ML estimates (not first-principles results)

amorphous Zn80Al20 oxynitride with 13% N / ML-r2SCAN+rVV10 (remark: a learned potential made the glass) / volumetric mass density 4.91 g/cc